Predictions of a model fitted to DFT:

Calculations on cuprite Cu₂O (111) covered by tetragonal Nb₂₁S₈ (110), coincidence cell 2 with ML-r2SCAN+rVV10 (remark: this method failed a lab check) yield a work of separation of 3.6 J/m².
Calculations on Tl4V2O7 (P-3m1) with ML-r2SCAN+rVV10 yield an energy of formation of -1.9 eV per atom.
Calculations on the α-FeSi₂/AlGaN₂ (0001̄) interface with ML-r2SCAN yield an interface energy of 0.8 J/m².
With ML-HSE06, we obtain for Fe2 Mo3 O12 (Pbcn) a static permittivity of 10.
Calculations on the AlₓGa₁₋ₓP (x = 0.5)/AlAs₁₋ₓPₓ (x = 0.25) heterojunction, pseudomorphic on GaP(001) with ML-HSE06 + SOC (remark: this method failed a lab check) yield an electron barrier from the first layer into the second of -0.2 eV.
With ML-r2SCAN, we obtain for the interface between WCr and a-HfO₂ (remark: a learned potential made the glass; this method failed a lab check) an effective work function of 3.9 eV.
With ML-HSE06, we obtain for N on I's site in C4H5N3I2 (P-1) (remark: further charges may be stable) a transition level above valence band (+1/0) of 0.6 eV.
With ML-r2SCAN+rVV10, we obtain for As1 Br6 Cs2 K1 (Fm3̄m) (at 300 K) an isotopically pure lattice thermal conductivity of 0.4 W/(m K).
With ML-r2SCAN+rVV10, we obtain for MoSSe monolayer (Se side down) on a PdTe₂ electrode a unrelaxed work of separation of 0.3 J/m².
With ML-HSE06, we obtain for Ca3 O11 Se1 Sn2 (P1̄) an estimated band gap of 3.9 eV.
Calculations on the (010) surface of Tb5Y5S9O6 (P1) with ML-r2SCAN (remark: 4f levels left out) yield an ionization potential of 5.6 eV.
Calculations on the interface between crystalline CuC and a-ZrO₂ with ML-r2SCAN (remark: a learned potential made the glass) yield a unrelaxed work of separation of 1.5 J/m².
With ML-r2SCAN, we obtain for the NbIr/Cd₂SeTe (001) interface an interface energy of 1.0 J/m².
Calculations on Sr3CdO4 (Cmmm) with ML-r2SCAN yield a shear modulus of 54 GPa.
Calculations on the interface between Ta₃Bi and a-ZrO₂ with ML-r2SCAN (remark: a learned potential made the glass) yield a unrelaxed work of separation of 0.8 J/m².
Calculations on Ca2 Mo1 O5 (P1̄) with ML-r2SCAN yield a hole mass of 7 m_e.
With ML-r2SCAN, we obtain for Cr1 Cu2 Pt3 (131) (Cmmm) a work function of 5.0 eV.
With ML-r2SCAN, we obtain for Cd1 Cu3 F8 (P1) (remark: without LO-TO splitting) a top optical phonon of 552 cm⁻¹.
Calculations on a-Hf₀.₈Sc₀.₂O₁.₉/MoS₂ monolayer with ML-r2SCAN with hybrid band edges (remark: a learned potential made the glass; this method failed a lab check) yield an electron barrier of 2.4 eV.
Calculations on Ag9 Ca2 In6 Y1 (P6₃/mmc) with ML-r2SCAN yield a bulk modulus of 69 GPa.
Calculations on P63/mmc Pr(0001) on P42/mnm MoO2(100) with ML-r2SCAN+rVV10 (remark: this method failed a lab check) yield a work of separation of 3.3 J/m².
Calculations on In0.125Ga0.875As0.8125P0.1875/Al0.6875Ga0.3125As0.5625Sb0.4375 on InP(001) with ML-HSE06 + SOC (remark: this method failed a lab check) yield a hole barrier from the first layer into the second of 0.1 eV.
Calculations on Au1 Ga1 Zn1 Zr1 (Pmmm) with ML-r2SCAN yield an estimated band gap of 0.0 eV.
Calculations on Li3 Nb1 O9 V2 (P2/c) with ML-r2SCAN yield a mean electron mass of 8 electron masses.